Estimates for ideal, clean interfaces

According to estimated r2SCAN+rVV10, Fd-3m YPt2(110) on Pm-3m TmIn3(110) has a work of separation of 3 J/m².

According to estimated r2SCAN+rVV10, MgPdF₆(01-12) deposited on Ba₂PbO₄(110) has a work of separation of 1 J/m².